Estimates for ideal, clean interfaces

Crystal, Functional, Separation work [J m⁻²]
hexagonal MgB2 (10-10)/monoclinic CoGe (001), estimated r2SCAN+rVV10, 4.12
cubic GaAs (110)/antifluorite K2Te (111), estimated r2SCAN+rVV10, 0.22